Estimated by a model fitted to DFT

According to surrogate hybrid DFT (HSE06), the Lu–Li complex (Lu_Al–Li_Al) in corundum (Al2O3) (remark: shallow levels aren't counted) has a (2+/+) CTL above the VBM of 0.28 eV.